ML-r2SCAN+rVV10 with HSE06 band edges gives I4mm Pb2ZrTiO6(110) [perovskite (100)] on Fd-3m Si(110), fit 2 a conduction-band offset (Pb2ZrTiO6 minus Si) of 0.05 eV.

ML-r2SCAN+rVV10 predicts that monoclinic RbTl3InPb5Se10 (Cm) has an elastic tensor component C44 of 18.9 GPa.

ML-r2SCAN meta-GGA predicts that tetragonal MoNi9Sn2 (P4/mmm) has a real permittivity ε′ at 633 nm of -9.9.

ML-r2SCAN meta-GGA predicts that hexagonal Ba3In4O9 (P6_3/mmc) (at T = 300 K) has a heat-capacity-weighted anharmonic linewidth-to-frequency ratio in percent of 4.94.

ML-r2SCAN meta-GGA gives K3P6N11 (P4132) (at 300 K) a median phonon scattering time for heat-carrying modes of 5.2 ps.

ML-r2SCAN meta-GGA predicts that trigonal CaZrRuO6 (P-31c) has an Im ε_inter at ħω = 1 eV of 0.86.

ML-r2SCAN meta-GGA predicts that monoclinic SrCa8Rh2 (C2/m) has a solar absorptivity of the opaque material of 37.5 %.

ML-r2SCAN meta-GGA predicts that hexagonal Ta2NbAlB8 (P6/mmm) (remark: probably metallic, and in good metals electrons carry most of the heat) has a κ_L,min of 2.07 W/(m K).